Rough figures, taken from calculations and perturbed at random

formula	symmetry	system	method	binding energy (isolated defects minus complex) for Fermi level in the middle of the gap [eV]
monoclinic HfO2	P21/c	C on O's site next to Nb on Hf's site	approximate HSE06 hybrid DFT	1.26